Estimates, from a fitted model

For each compound: ML-estimated second-order elastic constant C11 [gigapascals]; ML-estimated atomic volume Ω [Å³ per atom]; ML-estimated heat conductivity [W/(m K)]; ML-estimated heat of formation [eV/atom]
Co0.91Sn0.09: 263 11.9 34.8 -0.02
TlCuF5: 70 13.5 1.47 -1.86
cubic GdTi [Im-3m]: 87 25 12.0 -0.04
Rb2Li3Ge2I9: 25.0 37 0.363 -1.03
Tl0.9In0.1Br: 35.6 33 0.312 -0.88
MgCrSe2: 95 21 1.93 -1.03
MnH4: 86 7.1 8.6 0.01
Cr0.46Ru0.54: 369 13.1 19.4 0.03
LuPd13: 234 15.4 44.7 -0.21
Li3Sn2I11: 20.7 37 0.55 -0.78
SiZn2: 135 17.4 8.5 -0.06
cubic Ag0.3Rh0.7 [Fm-3m]: 286 14.7 68 0.15
V0.57Nb0.43: 236 15.7 18.3 -0.05
Al0.6Ga0.2Co6.32Mo0.88: 269 11.6 17.4 -0.08
Ca0.91Fe0.09O: 208 13.8 5.2 -3.09
F3Ge: 45.1 14.8 2.12 -2.40